According to ML-HSE06, MnAlF8 (P-1, #2) has an estimated band gap E_g of 2.21 eV. At the ML-HSE06 level, KNaGe2Se5 (Cmcm, #63) shows an estimated band gap E_g of 2.35 eV. At the ML-HSE06 level, Ag2NiGeS4 (P1) shows an estimated band gap E_g of 1.75 eV. According to ML-HSE06, Sn2AlRhO6 (R3, #146) has an estimated band gap E_g of 2.44 eV. According to ML-HSE06, Na5CoH8 (Cmmm, #65) has an estimated band gap E_g of 3.76 eV. According to ML-HSE06, MgSe (I-43d, #220) has an estimated band gap E_g of 3.53 eV. According to ML-HSE06, ordered K0.5Rb0.5ScS2O8 (P2_1/c, #14) has an estimated band gap E_g of 6.66 eV. According to ML-HSE06, C6H8ZnN10O2 (Fdd2) has an estimated band gap E_g of 5.92 eV. At the ML-HSE06 level, Rb2OsI4F2 (I4/mmm, #139) shows an estimated band gap E_g of 1.69 eV. According to ML-HSE06, SrLa3Co4O10 (P1) has an estimated band gap E_g of 1.43 eV. At the ML-DD-RSH-CAM with spin-orbit coupling level, BeGa2Se4 (I-4, #82) shows an estimated band gap E_g of 3.10 eV. At the ML-HSE06 level, CsCaInO3 (Cmcm, #63) shows an estimated band gap E_g of 3.66 eV. At the ML-HSE06 level, Sr5InFeB2O12 (P2_1/m, #11) shows an estimated band gap E_g of 1.32 eV. According to ML-HSE06, Tl3RhSc4 (I-43m, #217) has an estimated band gap E_g of 0.00 eV. At the ML-HSE06 level, ordered Mg0.875Cd0.0625Zn0.0625O (P4/mmm, #123) shows an estimated band gap E_g of 4.49 eV. According to ML-HSE06, KZnSiO2(BO3) (P2_12_12_1, #19) has an estimated band gap E_g of 5.74 eV. According to ML-HSE06 with spin-orbit coupling, Ag47BiS24 (Amm2, #38) has an estimated band gap E_g of 1.20 eV. At the ML-HSE06 level, RbTaS3 (P2_1, #4) shows an estimated band gap E_g of 1.56 eV. At the ML-HSE06 level, RaTiO3 (Pm-3m, #221) shows an estimated band gap E_g of 3.18 eV. At the ML-HSE06 level, Sc10Sn2O19 (Cmc2_1, #36) shows an estimated band gap E_g of 4.94 eV. At the ML-HSE06 level, KAl9Te14 (P2_1/c, #14) shows an estimated band gap E_g of 2.24 eV. According to ML-HSE06, KTlPaCl6 (P-31c, #163) has an estimated band gap E_g of 3.41 eV. At the ML-DD-r2SCANH with spin-orbit coupling level, ordered In3SbTe5.25Se0.75 (P2_12_12_1, #19) shows an estimated band gap E_g of 1.28 eV. According to ML-GW (G₀W₀@r2SCAN), YAl(BO3)2 (R-3, #148) has an estimated band gap E_g of 8.91 eV. At the ML-HSE06 level, C11H13Br5O5 (P1) shows an estimated band gap E_g of 4.96 eV. According to ML-HSE06, C8H10CdClSb5O2S2 (P2_1, #4) has an estimated band gap E_g of 2.71 eV. At the ML-HSE06 level, SrLaThCu3Bi4 (Cc, #9) shows an estimated band gap E_g of 0.53 eV. According to ML-HSE06, Sr3Cu6PtO8 (P-6, #174) has an estimated band gap E_g of 2.71 eV. At the ML-HSE06 level, Ga3ScO6 (R-3) shows an estimated band gap E_g of 5.26 eV. At the ML-HSE06 level, CsScNb3Tl17S12Cl12 (P-4m2) shows an estimated band gap E_g of 2.67 eV. At the ML-HSE06 level, GeBr4 (I-43m) shows an estimated band gap E_g of 4.03 eV. According to ML-HSE06, Mg11GeTa24O72 (Pm, #6) has an estimated band gap E_g of 3.24 eV.